Estimates, from a fitted model

Columns: ML-estimated bulk modulus [gigapascals]; ML-estimated volume per atom [Å³ per atom]; ML-estimated total thermal conductivity [W/(m K)]
YS2 | 80, 20.4, 2.9
Al2Si0.935O4.408F0.75H1.25 | 120, 9.61, 5.6
TiFe2Co3O7 | 160, 10.44, 2.8
Sr(AlH4)2 | 28, 11.57, 4.0
AlZn | 78, 15.89, 140
CsLiY2Cl8 | 21, 27.7, 0.8
Pt3WO9 | 220, 11.18, 17
P63cm AlGaS3 | 49, 21.1, 2.1